film of BeTe(100) on PdP$_2$O$_6$(010); ML-r2SCAN+rVV10 with HSE06 band edges; valence band offset ΔE$_v$ (positive if lower in PdP$_2$O$_6$): 1.68 eV
Mo$_2$Y$_5$O$_{12}$ in P2$_1$/m; ML-r2SCAN+U; effective mass of electrons: 3.3 m₀
monoclinic WCaSr$_2$O$_6$; ML-hybrid DFT (HSE06); static dielectric constant ε$_0$: 20.8
Li7P3S11 in P-1, (001) surface, from the bulk band edges; ML-hybrid DFT (HSE06); IP: 6.61 eV
HoCsRb$_2$F$_6$ in P2$_1$/c; ML-DFT (r2SCAN); effective mass of holes: 20.1 m₀
PrScO$_3$(001)/orthorhombic CsPbBr$_3$(010) interface; ML-r2SCAN+rVV10 (remark: this method failed a lab check); work of separation: 0.95 J m⁻²
Cu$_2$NaRb$_9$O$_6$ in C2/m, neutral missing O atom (VO), under oxygen-rich conditions; ML-DFT (r2SCAN); ΔE$_f$: 3.95 eV
K3Nb2O6F in I4/mmm; ML-DFT (r2SCAN); effective mass of holes: 2.34 m₀
Ba6LaBi10Pd13Rh3 in P-4m2; ML-r2SCAN+rVV10; formation energy from the elements: -0.64 eV atom⁻¹
amorphous Sb71La29 oxide; ML-DFT (r2SCAN) (remark: a learned potential made the glass); formation energy: -2.26 eV atom⁻¹
CoIn$_2$VSc$_{22}$ in Fd$\bar{3}$m; ML-DFT (r2SCAN); compression modulus: 60 GPa
a-TiCaLaW (atomic ratio Ti:Ca:La:W = 62:24:8:6); ML-DFT (r2SCAN) (remark: a learned potential made the glass); density ρ: 4.14 g/cc
Ti-terminated Ti$_2$AlN(0001) (211 MAX structure)/Ru(0001) interface; ML-r2SCAN+rVV10 (remark: this method failed a lab check); work of separation: 6.09 J m⁻²
amorphous Co64P24B12; ML-DFT (r2SCAN) (remark: a learned potential made the glass; the modulus is about 15% above a fully relaxed glass's); Young's modulus of elasticity: 178 GPa
Ni$_3$SnCr$_2$P$_6$N$_{24}$ in R3; ML-r2SCAN+U; formation energy from the elements: -0.25 eV atom⁻¹
InLi$_3$Te$_3$ in P6$_3$; ML-DFT (r2SCAN); predicted energy gap: 2.16 eV